Approximate values: calculated results with some random noise added.

The entry for TiNi on β-Ga2O3(010) (remark: this method failed its lab check) records the approximate r2SCAN with HSE06 band edges hole barrier height as 4.06 eV.
Turning to S in place of Ge or Si at the interface of Ge on Si0.25Ge0.75(001) (1.59×10¹⁴ per cm²) (remark: the alloy is an ordered stand-in), the approximate r²SCAN bulk-to-interface segregation energy ΔE$_{seg}$ (Si$_{0.25}$Ge$_{0.75}$ bulk reference) amounts to -0.01 eV.
We consider the Cl-Ag pair (Cl$_\text{S}$–Ag$_\text{Zn}$) in zinc-blende ZnS (F$\bar{4}$3m, cubic), for which the approximate HSE06 binding energy of the complex (neutral defects, > 0 is attractive) is about 3.61 eV.
Approximate HSE06 | C on Al's site next to Cl on O's site in α-Al2O3 (R-3c) (remark: C_Al–Cl_O(-4) can rearrange into a lower defect; C_Al–Cl_O(-4) has rearranged away from the named sites; C_Al–Cl_O(-4) may not be converged; C_Al–Cl_O can rearrange into a lower defect; the host may rearrange around C_Al(-3); the host may rearrange around Cl_O(-1)) | binding energy of the complex (C$_\text{Al}$′′′ + Cl$_\text{O}$′ -> (C$_\text{Al}$–Cl$_\text{O}$)′′′′, > 0 is attractive) | 5.97 eV
Our approximate r²SCAN estimate of the ΔE$_m$ for 3D migration for Ta-vacancy-assisted migration of Ta-site Ge in Ta (Im$\bar{3}$m, cubic, bcc) is about 1.2 eV.
Going by approximate r2SCAN+rVV10 with HSE06 band edges, the valence band offset E$_v$(WTe$_2$) − E$_v$(ZrSeS) for ZrSeS on WTe2 (remark: unreliable, as it has next to no gap; this method failed a lab check: barrier for holes) should be 1.77 eV.
Within the approximate r²SCAN approximation, the energy difference ΔE for Si-site substitution in the first Si atomic layer, measured from the main interface site for In in place of Ge or Si at the interface of Ge on Si(001) (1.69×10¹⁴ per cm²) takes the value about 0.2 eV.
Checked the approximate HSE06 binding energy of the complex (N$_\text{O}^{×}$ + N$_\text{O}^{•}$ -> (N$_\text{O}$–N$_\text{O}$)$^{•}$, > 0 is attractive) for the N-N pair (N$_\text{O}$–N$_\text{O}$) in quartz (SiO$_2$) (P3$_2$21, trigonal) and got about 2.5 eV.
In this work, the peak energy of the highest guest-atom jump for Zn-vacancy-assisted migration of Zn-site Be in ZnS (zinc sulfide) (F$\bar{4}$3m, cubic, zinc-blende, charge state -2) at the approximate r²SCAN level is about 1.12 eV.
In the case of F-43m InAs(100) on C2/m Ga2O3(100), the valence band offset E$_v$(InAs) − E$_v$(Ga$_2$O$_3$) from approximate r2SCAN+rVV10 with HSE06 band edges is 2.98 eV.
